Estimated by a model fitted to DFT

Task: estimate the estimated r2SCAN+rVV10 result for I41/amd YSi2(001) on Fm-3m ErSb(100).
Answer: work of interfacial separation 1.1 J m-2

Q: What does estimated r2SCAN+rVV10 give for gold (001) deposited on B-terminated scandium diboride (0001) (remark: this method has passed no lab check, and failed one on pairs that react)?
A: The work of separation (WoS) is 3.1 J m-2.

Task: estimate the estimated r2SCAN+rVV10 result for AgMg (110) deposited on niobium pentoxide (110) (remark: this method failed a lab check: a work of adhesion's change between two substrates).
Answer: work of separation (WoS) 1.4 J m-2

Task: estimate the estimated r2SCAN+rVV10 result for tetragonal tungsten monoboride (112) covered by antifluorite dirhodium phosphide (100).
Answer: work of interfacial separation 4.9 J m-2

Task: estimate the estimated r2SCAN+rVV10 result for Pm-3m ScRh3(111) on P63/mmc MoSe2(0001) (remark: this method failed a lab check: work of separation).
Answer: work of interfacial separation 1.8 J m-2

Task: estimate the estimated r2SCAN+rVV10 result for Pnnm Zr2Se(100) on Fm-3m LuS(100).
Answer: work of interfacial separation 1.3 J m-2

Task: estimate the estimated r2SCAN+rVV10 result for half-Heusler TaRuSb (110) covered by high-temperature hexagonal barium aluminate (0001).
Answer: work of interfacial separation 1.6 J m-2

Q: What does estimated r2SCAN+rVV10 give for NaCl-type thulium nitride (100) covered by cubic gallium antimonide (100)?
A: The work of interfacial separation is 0.8 J m-2.

Q: What does estimated r2SCAN+rVV10 give for titanium disilicide (010) (Cmcm) covered by fcc copper (100)?
A: The work of interfacial separation is 4.1 J m-2.

Q: What does estimated r2SCAN+rVV10 give for rhombohedral molybdenum disulfide (0001) covered by TiAl3-type NbGa$_{3}$ (112) (remark: this method failed a lab check: work of separation)?
A: The work of interfacial separation is 0.6 J m-2.

Q: What does estimated r2SCAN+rVV10 give for orthorhombic AuSn$_{4}$ (001) covered by orthorhombic TaNi$_{3}$ (100)?
A: The work of interfacial separation is 2.6 J m-2.

Q: What does estimated r2SCAN+rVV10 give for P63/mmc PtSn(10-11) on Cmc21 MoP2(010)?
A: The work of interfacial separation is 2 J m-2.